# A fitted model's guesses (not simulated directly)

1. Cd₂MgSe₃ (space group Cc): ML-r2SCAN+rVV10 and r2SCAN (k_t²)_max 1.13 %
2. VCsP₂Se₇ (space group C2): ML-r2SCAN and HSE06 (k_t²)_max 1.48 %